Values estimated by a neural network for real and hypothetical materials:

Calculations on LaHfNbO6 (No. 19) with ML-HSE06 hybrid DFT yield an optical dielectric constant of 4.31. Calculations on MgCd2CrN4 (Pmn21) with ML-HSE06 hybrid DFT yield an optical dielectric constant of 6.59. Calculations on H12C10NO4 (C2) with ML-r2SCAN and r2SCAN+rVV10 yield an optical dielectric constant of 2.78. Calculations on LuMoO4Cl (No. 2) with ML-r2SCAN+U and HSE06 yield an optical dielectric constant of 3.44. With ML-HSE06 hybrid DFT, we obtain for Cs3SbO4 (No. 59) an optical dielectric constant of 2.80. With ML-HSE06 hybrid DFT, we obtain for Ba2BN2H (Pnma) an optical dielectric constant of 3.96. Calculations on Ca2DyNbO6 (No. 14) with ML-r2SCAN meta-GGA yield an optical dielectric constant calculated with r2SCAN of 4.31. With ML-HSE06 hybrid DFT, we obtain for Ac2Y4MnNi5O16 (No. 148) an optical dielectric constant of 5.19. Calculations on K3Nb3Ga2O12 (No. 139) with ML-r2SCAN meta-GGA yield an optical dielectric constant of 4.48. With ML-r2SCAN and r2SCAN+rVV10, we obtain for Be3CdTe4 (No. 215) an optical dielectric constant of 7.11. Calculations on Sn2W3O10(TeO3)2 (No. 15) with ML-r2SCAN meta-GGA yield an optical dielectric constant of 4.81. With ML-HSE06 hybrid DFT, we obtain for Cd2SnMo3F18 (No. 148) an optical dielectric constant of 2.37.